Calculated results with some random noise added

Formula & Symmetry & System & Method & Remark & Result \\
\hline
monoclinic ZrO2 & P21/c & C on O's site next to interstitial F & approximate HSE06 & C_O–F_i(+3) can rearrange into a lower defect; C_O–F_i can rearrange into a lower defect; F_i can rearrange into a lower defect & binding energy (positive if they attract) (Fermi level at mid-gap) 2.45 eV \\
corundum (aluminium oxide) & - & complex of a Zr dopant on an Al site and a Ga dopant on an Al site & approximate HSE06 & - & transition level above valence band (+1/-1) 6.22 eV \\
SrTiO3 & I4/mcm & Cu migration by the interstitial mechanism, tetragonal, charge +2, unpaired electrons: 1 & approximate HSE06 & - & migration barrier (in all three dimensions) 2.03 eV \\
zinc-blende carborundum & - & complex of an O dopant on a C site and a C-on-Si antisite & approximate HSE06 & at or just beyond a band edge in HSE06 & transition level above valence band (+1/0) 1.5 eV \\